Machine-learning estimates, not calculations

Compound  Symmetry  System  Theory  Remark  (-5/-3) transition level above the valence band [eV]
monoclinic HfO2  P2_1/c  defect pair of an As substitutional on Hf and a Hf vacancy  ML-predicted HSE06  shallow levels aren't counted  4.21